Q: What does ML-DFT (r2SCAN) give for Co6 Sc1 Zr5 (space group Cmmm)?
A: The CIELAB lightness L* is 73.9.

Task: estimate the ML-DFT (r2SCAN) result for Ga2 Sc1 Y4 (space group R-3m).
Answer: average volume per atom 26.1 A^3/atom

Q: What does ML-r2SCAN + SOC give for Cu2 Mn1 S2 Sn1 Te2 (space group P1)?
A: The energy separation of the spin-split conduction bands is 31.3 meV.

Task: estimate the ML-DFT (r2SCAN) result for Ga1 Nb1 O6 Sr2 (space group Fdd2).
Answer: max. phonon frequency 841 cm⁻¹

Task: estimate the ML-DFT (r2SCAN) result for Mn5 Mo2 Ta5 (space group C2/m).
Answer: cohesive energy with SOC 5.44 eV/atom

Task: estimate the ML-DFT (r2SCAN) result for Ba2 F3 I1 (space group C2221).
Answer: highest figure of merit for piezoelectric energy harvesting 0.04 GPa

Task: estimate the ML-DFT (r2SCAN) result for Al6 Au6 Pt11 Sr3 (space group P6/mmm).
Answer: αs (opaque sample) 37.1 %

Q: What does ML-r2SCAN+U give for Au2 Mn2 S5 (space group P2/c)?
A: The magnetic moment is 0.001 μ_B/atom.